Pm-3m TiIr3 (100)/Pm-3m CoAl (111) junction
functional: ML-r2SCAN+rVV10
remark: this method failed a lab check
work of separation per unit area: 5.4 J m-2

Pnma GdScO3 (100)/P-3m1 Ge2Sb2Te5 (0001) junction
functional: ML-r2SCAN+rVV10
remark: this method failed a lab check
work of separation per unit area: 0.4 J m-2